Estimated by a model fitted to DFT

* diiridium phosphide (111) [Fm3̄m]/calcium hydride iodide (001) [P4/nmm]: estimated r²SCAN+rVV10 (remark: this method failed a lab check: work of separation) W_sep 0.4 J m-2